orthorhombic RaCuAg2P2SO11 (space group #62), Cu/P site exchange, charge: 0 by ML-r2SCAN → antisite pair formation energy (nearby sites) 3.55 eV
tetragonal Mn2Al5 (space group #127), Al/Mn site exchange, charge: 0 by ML-r2SCAN → antisite pair formation energy (nearby sites) 1.04 eV
tetragonal Si2Ge3C (space group #122), C/Ge site exchange, charge: 0 by ML-r2SCAN → antisite pair formation energy (nearby sites) 2.08 eV
orthorhombic Gd3PaO7 (space group #63), Gd/Pa site exchange, charge: 0 by ML-r2SCAN → antisite pair formation energy (nearby sites) 1.07 eV
wurtzite-stannite Ag2ZnGeS4, Ag/Zn site exchange, charge: 0 by ML-r2SCAN → antisite pair formation energy (nearby sites) 0.27 eV
orthorhombic YGeO3 (space group #62), Ge/Y site exchange, charge: 0 by ML-r2SCAN+U → antisite pair formation energy (nearby sites) 2.48 eV
trigonal B4Sb3As (space group #152), B/As site exchange, charge: 0 by ML-r2SCAN → antisite pair formation energy (nearby sites) 2.04 eV
ZnIn4P4Se (space group R3m), Zn and In on each other's sites, charge: 0 by ML-r2SCAN+rVV10 → antisite pair formation energy (nearby sites) 0.09 eV
cubic RuGe (space group #198), Ge/Ru site exchange, charge: 0 by ML-r2SCAN → antisite pair formation energy (nearby sites) 2.95 eV
orthorhombic ZrIrZn (space group #62), Zn/Zr site exchange, charge: 0 by ML-r2SCAN → antisite pair formation energy (nearby sites) 1.54 eV
hexagonal Hf2ZrSi6 (space group #191), Hf/Zr site exchange, charge: 0 by ML-r2SCAN → antisite pair formation energy (nearby sites) -0.03 eV
Zr3Cu4Si2 (space group P-62m), Cu and Zr on each other's sites, charge: 0 by ML-r2SCAN → antisite pair formation energy (nearby sites) 2.55 eV
V2MoO8 (space group Cm), V and Mo on each other's sites, charge: 0 by ML-r2SCAN → antisite pair formation energy (nearby sites) 0.10 eV
TlAgSO4 (space group P63), Tl and Ag on each other's sites, charge: 0 by ML-r2SCAN → antisite pair formation energy (nearby sites) 0.82 eV
trigonal LiTlGeF6 (space group #149), F/Ge site exchange, charge: 0 by ML-r2SCAN → antisite pair formation energy (nearby sites) 7.57 eV
triclinic NiCo3O7 (space group #2), Co/Ni site exchange, charge: 0 by ML-r2SCAN+U → antisite pair formation energy (nearby sites) 0.02 eV